All results below come from a machine-learned surrogate that estimates what the named method would give; none is a calculation or measurement. Some random noise has been added.

The ML-estimated HSE06 hybrid DFT association energy for neutral pair from neutral constituents (isolated defects minus complex) for the complex formed by a phosphorus substitutional on sulfur and a strontium substitutional on tungsten in 2H-tungsten disulfide (P63/mmc) is about 0.82 eV.
ML-estimated r2SCAN+rVV10 puts the relaxed separation work for Pt (111) deposited over a sheet density of 4.3e14 oxygen atoms per cm² on rutile-type GeO2 (101) (remark: this method failed a lab check: a work of adhesion's change between two substrates) at 1.02 J m⁻².
When the Zn_Ge–As_Ge pair in germanium is treated with ML-estimated HSE06 hybrid DFT, the binding energy (positive if they attract) (between neutral defects) is about 1.5 eV.
At the ML-estimated r2SCAN meta-GGA level, the segregation energy (minimum dopant energy over interface sites minus its energy within the semiconductor) for the platinum interstitial at the Nb/Ge (001) interface (remark: an idealized interface) is about -2.4 eV.
The relaxed separation work (lower of the values for leaving the impurity on the film or on the substrate) that ML-estimated r2SCAN meta-GGA assigns to an interface holding nitrogen impurities at 9.9e14 cm⁻² between Bi (0001) and Sc-terminated ScB2 (0001) (remark: not checked against measurements) is 0.8 J m⁻².
Based on ML-estimated r2SCAN+rVV10, the relaxed separation work (lower of the values for leaving the impurity on the film or on the substrate) for the Rh (001)/SnO2 (110) interface with 2.3 atoms/nm² of chromium (remark: this method failed a lab check: a work of adhesion's change between two substrates) is estimated at about 2.41 J m⁻².
For the bulk-to-interface segregation energy for Ni2Ga3 (relaxed from COD 7221118) on Si (001) with an extra chromium atom between lattice sites at the interface (remark: an idealized interface), the ML-estimated r2SCAN meta-GGA value is -2.1 eV.
System: an interface holding 0.20 ML of sulfur between Ag (001) and VC (001) (remark: not checked against measurements); functional: ML-estimated r2SCAN meta-GGA; work of separation after relaxation: 0.4 J m⁻².
Note that the ML-estimated r2SCAN meta-GGA solute segregation energy (energy with the dopant at its preferred interface site less that with it in the semiconductor) for interstitial zinc placed at the PtSn-on-Si (110) interface (remark: an idealized interface) is -2.30 eV.
At the ML-estimated HSE06 hybrid DFT level, the binding energy (positive if they attract) (between neutral defects) for Al_{i}–B_{i} in dicopper oxide (Pn-3m) is 1.5 eV.
At the ML-estimated HSE06 hybrid DFT level, the binding energy (positive if they attract) (between neutral defects) for Ni_i-W_i in cassiterite (tin dioxide) is about 0.4 eV.
Estimated interfacial segregation energy (energy at the preferred interface site, taking the semiconductor interior as zero) for interstitial hydrogen at the boundary between Si (110) and a film of W (remark: an idealized interface) (ML-estimated r2SCAN meta-GGA): -0.8 eV.
The binding energy Eb (neutral pair from neutral constituents, energy released on pairing) for Hf_{i}–Br_{Si} in Si, according to ML-estimated HSE06 hybrid DFT, is about 2.3 eV.
The segregation energy per atom (most stable interface position minus a position inside the semiconductor) obtained with ML-estimated r2SCAN meta-GGA for a single germanium atom replacing Si at the plane of contact between RhSn2 and Si (001) (remark: an idealized interface) is about 0.2 eV.
The table lists the ML-estimated HSE06 hybrid DFT incremental binding energy (separate cluster and interstitial minus the combined complex, all neutral) for a single chromium interstitial bound to the vacancy-centred As3V cluster in diamond cubic Si (Fd-3m) as 1.9 eV.
The ML-estimated r2SCAN+rVV10 relaxed work of separation (cost per unit area of detaching the film, with the impurity on the more favourable face) for Ir (001) on baddeleyite-type ZrO2 (-111) with oxygen at 6.8 atoms per nm² between them (remark: this method failed a lab check: a work of adhesion's change between two substrates) is about 1.3 J m⁻².
